Machine-learning estimates, not calculations

Crystal	Functional	Remark	Ideal work of separation (W_sep) [J/m^2]
P-6m2 MoC(10-10)/Pm-3m HfIr3(100)	ML-r²SCAN+rVV10	-	6.81
Pm-3m TbMg(100)/P4mm BaTiO3(110)	ML-r²SCAN+rVV10	this method failed a lab check: work of separation	2.45